Estimated by a model fitted to DFT

Crystal; Theory; Remark; Work of interfacial separation [J/m2]
R-3m CuRhO2(10-14) on Pnnm PtO2(010); ML-r2SCAN+rVV10; -; 3.4
protactinium(110)/Co2FeAl(100) junction; ML-r2SCAN+rVV10; -; 5.4
hafnium dihydride (101)/PdCoO2(01-12) junction; ML-r2SCAN+rVV10; -; 2.9
silver(110)/RbLuSe2(0001) junction; ML-r2SCAN+rVV10; this method failed a lab check: work of separation; 0.3
V3B2(100)/rubidium germanium iodide (100) junction; ML-r2SCAN+rVV10; this method failed a lab check: work of separation; 2
Fm-3m Au(110) on Ia-3d Y3Al5O12(100); ML-r2SCAN+rVV10; this method failed a lab check: work of separation; 1.1
titanium diboride (10-12)/boron phosphide (110) junction; ML-r2SCAN+rVV10; this method failed a lab check: work of separation; 2.7
P21/m ZrTe3(001) on Fd-3m ZnFe2O4(100); ML-r2SCAN+rVV10; this method failed a lab check: work of separation; 0.5